About these data: all values are estimated by a machine-learned model of the named method and are neither calculated nor measured. Some random noise has been added.

The table lists the ML-estimated r2SCAN meta-GGA interface segregation energy (referenced to the dopant inside the semiconductor, negative if the best interface site attracts it) for a single C atom replacing Si at the interface that silicon(110) forms with ScNi₂Ga (remark: an idealized interface) as -1.43 eV.
If ML-estimated r2SCAN meta-GGA is used for an extra W atom between lattice sites where gadolinium monosilicide meets germanium(100) (remark: an idealized interface), the resulting segregation energy per dopant atom is about -4.44 eV.
The ML-estimated r2SCAN meta-GGA data give the relaxed work of adhesion for bismuth(0001) deposited over 7.8e14 N atoms per square centimetre on MgB-terminated magnesium diboride (101̄4) (remark: not checked against measurements) as 0.6 J/m^2.
System: one S atom in an interstitial position at the interface between Nb₃Pt and silicon(100) (remark: an idealized interface); functional: ML-estimated r2SCAN meta-GGA; bulk-to-interface segregation energy: about -2.27 eV.
With the ML-estimated r2SCAN meta-GGA functional, the interfacial work of separation for chromium(110) bonded to calcium fluoride (111) with an amount of H equivalent to 0.19 ML in between (remark: not checked against measurements) works out to about 0.54 J/m^2.
Applied to the In_C-Pd_C complex in diamond (carbon), ML-estimated HSE06 hybrid DFT gives the complex binding energy for neutral defects (positive means attraction) as 0.9 eV.
Going by ML-estimated HSE06 hybrid DFT, the association energy for neutral defects (energy cost of separating the pair) for the P$_{\mathrm{Si}}$–P$_{\mathrm{Si}}$ pair in zinc-blende Si$_{0.5}$Ge$_{0.5}$ (chemically ordered alloy) should be about 0.70 eV.
At the ML-estimated HSE06 hybrid DFT level, the Eb (> 0 is attractive) for neutral pair from neutral constituents for the Ru–Br complex (Ruᵢ–Br_Si) in zinc-blende Si₀.₅Ge₀.₅ (F4̄3m, cubic, an ordered alloy) is about 1.9 eV.
With exchange and correlation described by ML-estimated r2SCAN meta-GGA, the segregation energy (negative when the best interface site is more stable than a site inside the semiconductor) for Sb on a host lattice site at the interface between a-HfO₂ and Si₃Ge(001) (remark: an idealized interface; a learned potential made the glass) is -0.3 eV.
